- monolayer MoSSe (Se side down) on Sb(0001): ML-r2SCAN+rVV10 with HSE06 band edges (remark: this method failed a lab check) n-type barrier height 0.51 eV
- single-layer ZrS2/ZrTe2 interface: ML-r2SCAN+rVV10 with HSE06 band edges (remark: this method failed a lab check) n-type barrier height 0.27 eV
- single-layer SnSe/Re(10-10) interface: ML-r2SCAN+rVV10 with HSE06 band edges (remark: this method failed a lab check) n-type barrier height 0.55 eV
- single-layer BiOCl/Ru(0001) interface: ML-r2SCAN+rVV10 with HSE06 band edges (remark: this method failed a lab check) n-type barrier height -0.30 eV
- single-layer BiOCl/CoSi2(111) interface: ML-r2SCAN+rVV10 with HSE06 band edges (remark: this method failed a lab check) n-type barrier height 0.24 eV
- single-layer GeS/Al(111) interface: ML-r2SCAN+rVV10 with HSE06 band edges (remark: this method failed a lab check) n-type barrier height 0.90 eV
- single-layer Bi2Te3/Sn(101) interface: ML-r2SCAN+rVV10 with HSE06 band edges (remark: this method failed a lab check) n-type barrier height -0.65 eV
- monolayer WSi2N4 on TaC(100): ML-r2SCAN+rVV10 with HSE06 band edges (remark: this method failed a lab check) n-type barrier height 0.39 eV